Surrogate-model predictions

Formula  Functional  Remark  Work of separation [J/m²]
dititanium nitride (110)/Ca3AsN(110)  ML-r2SCAN+rVV10  this method failed a lab check: work of separation  2.11
titanium monoboride (001)/RbLuSe2(10-14)  ML-r2SCAN+rVV10  this method failed a lab check: work of separation  1.19
silicon ditelluride (0001)/silver(111)  ML-r2SCAN+rVV10  -  1.19
tungsten diboride (10-12)/platinum silicide (100)  ML-r2SCAN+rVV10  -  3.07
LaRh2(111)/technetium(0001)  ML-r2SCAN+rVV10  -  3.26
NbIr(101)/hexagonal copper aluminum oxide (11-20)  ML-r2SCAN+rVV10  this method failed a lab check: work of separation  2.33
LaSb5O12(10-14)/iridium trifluoride (10-14)  ML-r2SCAN+rVV10  -  2.05
Zr2Ni(101)/LiC(101)  ML-r2SCAN+rVV10  this method failed a lab check: work of separation  1.91
strontium zinc oxide (100)/gallium arsenide (110)  ML-r2SCAN+rVV10  -  0.6
TiW(110) [bcc (110)]/thallium iodide (001)  ML-r2SCAN+rVV10  this method failed a lab check: work of separation  1.41
lanthanum vanadate (001)/indium antimonide (110)  ML-r2SCAN+rVV10  -  0.5
film of titanium(0001) on tetragonal zirconia-type hafnium oxide (001)  ML-r2SCAN+rVV10  this method failed a lab check: a work of adhesion's change between two substrates  3.07
film of silver(111) on lead tungstate (001)  ML-r2SCAN+rVV10  this method failed a lab check: a work of adhesion's change between two substrates  0.58
P2/c Lu2WO6(001) on Pm-3m UO3(110)  ML-r2SCAN+rVV10  -  1.68
potassium(100)/PrPt2(100)  ML-r2SCAN+rVV10  -  1.32
Bi4Te3(10-14)/lead iodide (0001) [4H polytype]  ML-r2SCAN+rVV10  -  0.2